Wherever a method is named below, the value is a machine-learned estimate of what it would give, not a calculation or measurement. Some random noise has been added.

ML-predicted DFT (r2SCAN) | interstitial Pt in the interfacial region of VN (rock salt)/Si(111) (remark: an idealized interface) | interface segregation energy | about -0.8 eV
With exchange and correlation described by ML-predicted DFT (r2SCAN), the interfacial segregation energy (energy at the preferred interface site, taking the semiconductor interior as zero) for the EuSi2/SiGe(100) interface with the Te_Si substitutional defect (remark: an idealized interface) is about -1.9 eV.
The segregation energy (energy change on moving the dopant from inside the semiconductor to its most stable interface site) obtained with ML-predicted DFT (r2SCAN) for an interface between Gd3Si5 (AlB2 type with ordered vacancies) and Ge(111) containing substitutional B on the Ge site (remark: an idealized interface) is about -0.25 eV.
Estimated segregation energy for the In-on-Si substitution in the interfacial region of W/Si(111) (remark: an idealized interface) (ML-predicted DFT (r2SCAN)): -0.55 eV.
Note on the amorphous Dy0.9Si0.1O1.55/SiGe(100) heterointerface hosting one Mo atom in an interstitial position (remark: an idealized interface; a learned potential made the glass): segregation energy (energy change on moving the dopant from inside the semiconductor to its most stable interface site) with ML-predicted DFT (r2SCAN) is about -3.5 eV.
For PdGe on Si(111) with an interstitial Hf atom at the interface (remark: an idealized interface), the ML-predicted DFT (r2SCAN) interface segregation energy is -2.1 eV.
In the ML-predicted DFT (r2SCAN) description of substitutional Mg at the buried interface of Ca5Ge3-covered Si(110) (remark: an idealized interface), the dopant segregation energy (positive if the dopant prefers the semiconductor interior to every interface site) is -2.87 eV.
For the interfacial segregation energy (energy at the preferred interface site, taking the semiconductor interior as zero) for interstitial Au at the boundary between SiGe3(001) and a film of amorphous Y0.9Hf0.1O1.55 (remark: an idealized interface; a learned potential made the glass), the ML-predicted DFT (r2SCAN) value is about -2.2 eV.
